Estimates for ideal, clean interfaces

| formula | theory | remark | result |
|---|---|---|---|
| Tc(0001) (P6<sub>3</sub>/mmc)/SrMg<sub>2</sub>Bi<sub>2</sub>(10-11) (P-3m1) stack | ML-predicted r2SCAN+rVV10 | this method failed a lab check: work of separation | ideal work of separation (W<sub>sep</sub>) 1.6 J/m2 |
| ZnSe(110) (F-43m)/NaInSe<sub>2</sub>(01-12) (R-3m) stack | ML-predicted r2SCAN+rVV10 | - | ideal work of separation (W<sub>sep</sub>) 0.5 J/m2 |
| Pd<sub>2</sub>Si(0001) (P-62m)/SrZnO<sub>2</sub>(001) (Pnma) stack | ML-predicted r2SCAN+rVV10 | this method failed a lab check: work of separation | ideal work of separation (W<sub>sep</sub>) 1.8 J/m2 |
| Mg(0001) (P6<sub>3</sub>/mmc)/ScAs(100) (Fm-3m) stack | ML-predicted r2SCAN+rVV10 | - | ideal work of separation (W<sub>sep</sub>) 1.1 J/m2 |
| TiC(100) (Fm-3m)/OsP<sub>2</sub>(101) (Pnnm) stack | ML-predicted r2SCAN+rVV10 | this method failed a lab check: work of separation | ideal work of separation (W<sub>sep</sub>) 2.9 J/m2 |
| Ti<sub>4</sub>O<sub>5</sub>(101) (I4/m)/CaO(100) (Fm-3m) stack | ML-predicted r2SCAN+rVV10 | this method failed a lab check: work of separation | ideal work of separation (W<sub>sep</sub>) 1.2 J/m2 |
| P-31m Ta2N(10-10) on Immm Ti3B4(001) | ML-predicted r2SCAN+rVV10 | - | ideal work of separation (W<sub>sep</sub>) 3.6 J/m2 |
| CuAl(10-1) (C2/m)/BaMoO<sub>4</sub>(001) (I4<sub>1</sub>/a) stack | ML-predicted r2SCAN+rVV10 | this method failed a lab check: work of separation | ideal work of separation (W<sub>sep</sub>) 1 J/m2 |
| Pt<sub>2</sub>Si<sub>3</sub>(0001) (P6<sub>3</sub>/mmc)/Co<sub>2</sub>MnGa(100) (Fm-3m) stack | ML-predicted r2SCAN+rVV10 | - | ideal work of separation (W<sub>sep</sub>) 3.9 J/m2 |
| ScB<sub>2</sub>(10-11) (P6/mmm)/TiAlN<sub>2</sub>(001) (P4/mmm) [rock salt (100)] stack | ML-predicted r2SCAN+rVV10 | - | ideal work of separation (W<sub>sep</sub>) 2.6 J/m2 |
| I-42d ZnSnP2(100) on P4/nmm BaHfN2(001) | ML-predicted r2SCAN+rVV10 | - | ideal work of separation (W<sub>sep</sub>) 1.1 J/m2 |
| TiSi<sub>2</sub>(001) (Cmcm)/CaH<sub>2</sub>(100) (Pnma) stack | ML-predicted r2SCAN+rVV10 | this method failed a lab check: work of separation | ideal work of separation (W<sub>sep</sub>) 1.5 J/m2 |
| Pt<sub>3</sub>Ge(101) (I4/mcm)/YPd<sub>3</sub>(100) (Pm-3m) stack | ML-predicted r2SCAN+rVV10 | - | ideal work of separation (W<sub>sep</sub>) 3.6 J/m2 |
| Pbcn V2C(110) on Pbcn Mo2C(010) | ML-predicted r2SCAN+rVV10 | - | ideal work of separation (W<sub>sep</sub>) 5.7 J/m2 |
| Sr(111) on LaInO3(010) (orthorhombic perovskite structure) | ML-predicted r2SCAN+rVV10 | this method failed a lab check: a work of adhesion's change between two substrates | separation work 3.1 J/m2 |
| Ni<sub>3</sub>P(110) (I-4)/Na<sub>3</sub>P(0001) (P6<sub>3</sub>/mmc) stack | ML-predicted r2SCAN+rVV10 | this method failed a lab check: work of separation | ideal work of separation (W<sub>sep</sub>) 1 J/m2 |